Compound & Space group & Method & 450 nm reflectance [%] \\
\hline
Mn$_{3}$CoNi$_{2}$ intermetallic & P4/mmm, #123 & ML-r2SCAN & 45.8 \\
lanthanum nickel oxide La$_{4}$Ni$_{2}$O & Cmmm, #65 & ML-r2SCAN & 50.2 \\
Pd8GeTe2 & C2/m & ML-r2SCAN & 48.9 \\
Ti2FeTa & Fm-3m & ML-r2SCAN & 53.7 \\